Estimates for ideal, clean interfaces

When sodium yttrium sulfide (101̄4) with a lanthanum monoselenide (100) overlayer is calculated with surrogate r2SCAN+rVV10 (remark: this method failed a lab check: work of separation), the work of separation is 0.6 J/m².
When I4/mcm Ni2B(110) on Cmcm KCuO2(010) is calculated with surrogate r2SCAN+rVV10 (remark: this method failed a lab check: work of separation), the work of separation is 0.42 J/m².
When dimolybdenum carbide (010) with an iridium(100) overlayer is calculated with surrogate r2SCAN+rVV10, the work of separation is 5.62 J/m².
We ran surrogate r2SCAN+rVV10 on titanium digermanide (111) with a Ti₆Ge₅(011) overlayer and found that its work of separation is 3.12 J/m².
When HoNiSb(110) with a Pt₂Ge(112̄1) overlayer is calculated with surrogate r2SCAN+rVV10 (remark: this method failed a lab check: work of separation), the work of separation is 2.45 J/m².
When ruthenium dioxide (110) with a TiRu(110) overlayer is calculated with surrogate r2SCAN+rVV10, the work of separation is 4.71 J/m².
We ran surrogate r2SCAN+rVV10 on cobalt aluminide (110) on a β-gallia-structured gallium oxide (010) substrate (remark: this method failed a lab check: a work of adhesion's change between two substrates) and found that its work of separation is 2.61 J/m².
When magnesium chloride (0001) with a Ni₃Sn₄(100) overlayer is calculated with surrogate r2SCAN+rVV10 (remark: this method failed a lab check: work of separation), the work of separation is 0.45 J/m².
We ran surrogate r2SCAN+rVV10 on magnesium metavanadate (101̄) with a nickel carbide (101̄4) overlayer (remark: this method failed a lab check: work of separation) and found that its work of separation is 1.71 J/m².
When rhodium(100) with a scandium monotelluride (101̄1) overlayer is calculated with surrogate r2SCAN+rVV10, the work of separation is 3.9 J/m².
When LaRh(010) with an yttrium monosilicide (001) overlayer is calculated with surrogate r2SCAN+rVV10, the work of separation is 1.79 J/m².
We ran surrogate r2SCAN+rVV10 on YPt₂(110) with an YGe(010) overlayer and found that its work of separation is 2.96 J/m².